Neither calculated nor measured, every value below is a machine-learned model's estimate of what the named method would find. Some random noise has been added.

The predicted segregation energy (negative when the best interface site is more stable than a site inside the semiconductor) for the Cr_i defect sitting between the amorphous La2O3 film and the Si(001) surface (remark: an idealized interface; a learned potential made the glass), using ML-estimated r2SCAN, is 0.0 eV.
Using ML-estimated r2SCAN, we find that the interfacial segregation energy for Ge occupying one Si site at an interface site in the PtGe2/Si(001) stack (remark: an idealized interface) is about -0.4 eV.
Result for one Cu atom in an interstitial position at the interface of Pt2Si on Si(111) (remark: an idealized interface), ML-estimated r2SCAN level, segregation energy per atom (most stable interface position minus a position inside the semiconductor): about -1.57 eV.
The ML-estimated r2SCAN value of the segregation energy (minimum dopant energy over interface sites minus its energy within the semiconductor) for an interface between LaGe and Si(001) containing an extra Co atom between lattice sites (remark: an idealized interface) is -1.68 eV.
Evaluating the interfacial dopant segregation energy for the Al_i defect at the interface that Si(001) forms with Y (remark: an idealized interface) with ML-estimated r2SCAN gives about -2.12 eV.
Within ML-estimated r2SCAN, the interfacial dopant segregation energy for Ni at an interstitial site in the interfacial region of LaGe (relaxed from COD 7222537)/Ge(110) (remark: an idealized interface) comes to -1.48 eV.
Note that the ML-estimated r2SCAN best-site segregation energy for substitutional Sb at the interface between LaB6 (relaxed from COD 2104747) and Si(001) (remark: an idealized interface) is -1.6 eV.
With the ML-estimated r2SCAN functional, the segregation energy per dopant atom for an extra Sc atom between lattice sites located at the Ge(001)/amorphous Lu0.8Nb0.2O1.7 boundary (remark: an idealized interface; a learned potential made the glass) works out to -5.6 eV.
If you need the segregation energy per atom (most stable interface position minus a position inside the semiconductor) for a single C atom replacing Si at the boundary between Si(110) and a film of PtSn (remark: an idealized interface), ML-estimated r2SCAN gives -0.74 eV.
The dopant segregation energy obtained with ML-estimated r2SCAN for interstitial Cl at the Si(001) face beneath a layer of Cr (remark: an idealized interface) is about -1.51 eV.
This section concerns one Mn atom in an interstitial position at the interface of Si(110) with an overlayer of Sb (remark: an idealized interface), whose segregation energy in ML-estimated r2SCAN is about -0.19 eV.
System: Cl at an interstitial site at the interface of Ti3Pd5 on Si(110) (remark: an idealized interface); functional: ML-estimated r2SCAN; energy of segregation (dopant at the optimal interface site minus dopant in the semiconductor): -2.96 eV.
This section concerns the Ni3Ge/Si(110) heterointerface hosting the Cl interstitial (remark: an idealized interface), whose segregation energy (negative when the best interface site is more stable than a site inside the semiconductor) in ML-estimated r2SCAN is -1.8 eV.
Within ML-estimated r2SCAN, the segregation energy (minimum dopant energy over interface sites minus its energy within the semiconductor) for interstitial Na at the interface that Si(001) forms with YGe (CrB type) (remark: an idealized interface) comes to -0.89 eV.
